{"formula": "tetragonal Cu2ZnSiTe4", "sg": "I-42m, tetragonal", "case": "Tb atom occupying a Cu lattice site", "xc": "ML-r2SCAN+rVV10 with HSE06 band edges", "remark": "further charges may be stable; 4f levels left out", "(+/0) defect level above the top of the valence band [eV]": 0.62}
{"formula": "trigonal CaSc2HfTe6", "sg": "P-31m, trigonal", "xc": "ML-r2SCAN+rVV10", "effective mass of electrons [mₑ]": 0.72}
{"formula": "AlInAs2(100) [P-4m2] [zincblende (110)]/Ni3S2(10-11) [R32] junction", "xc": "ML-r2SCAN+rVV10", "remark": "this method failed a lab check", "separation work [J m-2]": 1.00}
{"formula": "tetragonal La2MgCu", "sg": "P4/mmm, tetragonal", "xc": "ML-r2SCAN", "modulus of rigidity (G) [GPa]": 19.0}